Estimates for ideal, clean interfaces

Formula, Functional, Remark, Work of separation [J/m²]
TbAs(100) (Fm-3m)/CaMg2As2(10-11) (P-3m1) interface, ML-predicted r2SCAN+rVV10, this method failed a lab check: work of separation, 0.75
ThTe(110) (Pm-3m)/CaF2(110) (Fm-3m) interface, ML-predicted r2SCAN+rVV10, this method failed a lab check: work of separation, 1.14
ZrW2(110) (Fd-3m)/K3Sb(0001) (P63/mmc) interface, ML-predicted r2SCAN+rVV10, this method failed a lab check: work of separation, 1.16
KBr(100) (Fm-3m)/SnTe(100) (Fm-3m) interface, ML-predicted r2SCAN+rVV10, -, 0.34
VIr3(111) (Pm-3m)/Hf2Si(001) (I4/mcm) interface, ML-predicted r2SCAN+rVV10, -, 5.18
ScGe(001) (Cmcm)/NiB(111) (Cmcm) interface, ML-predicted r2SCAN+rVV10, -, 2.4
CsPbCl3(100) (Pm-3m)/GaP(110) (F-43m) interface, ML-predicted r2SCAN+rVV10, -, 0.49
BiOCl(001) (matlockite structure)/Rh(001) interface, ML-predicted r2SCAN+rVV10, this method failed a lab check: a work of adhesion's change between two substrates, 0.78